Estimated by a model fitted to DFT

crystal & functional & remark & interfacial work of separation [J/m2] \\
\hline
P6_3/mmc Ru(10-11) with a Cmce CoGe2(111) overlayer & ML-estimated r2SCAN+rVV10 & - & 3.9 \\
Cmcm Y3Ge4(001) with a Pnma PtGe(001) overlayer & ML-estimated r2SCAN+rVV10 & - & 2 \\
I41/amd YSi2(001) on P4/mmm FePt(001) & ML-estimated r2SCAN+rVV10 & - & 5.4 \\
P6_3/mmc Ho(0001) with a R-3m PdCoO2(0001) overlayer & ML-estimated r2SCAN+rVV10 & - & 6.1 \\
R-3m KHoS2(10-14) with an Im-3m Fe(110) overlayer & ML-estimated r2SCAN+rVV10 & this method failed a lab check: work of separation & 1.5 \\
Pm-3m K3AuO(110) with a Fm-3m PtSn2(110) overlayer & ML-estimated r2SCAN+rVV10 & this method failed a lab check: work of separation & 0.7 \\
Pm-3m RuAl(110) on I222 Ag2BaSnSe4(001) & ML-estimated r2SCAN+rVV10 & this method failed a lab check: work of separation & 1.6 \\
Immm CsS(011) with a F-43m GaAs(110) overlayer & ML-estimated r2SCAN+rVV10 & - & 0.3 \\